Approximate values from a learned model for materials that may not exist (not first-principles results).

[ML-r²SCAN] CaZn4S5 (calcium zinc sulfide) in C2/m, monoclinic, at T = 300 K: phonon thermal conductivity of the isotopically pure crystal = 3.4 W m-1 K-1
[ML-r2SCAN with hybrid band edges] amorphous SiO1.71As0.19–InSb interface (remark: a learned potential made the glass; this method failed a lab check): electron tunneling barrier = 4.48 eV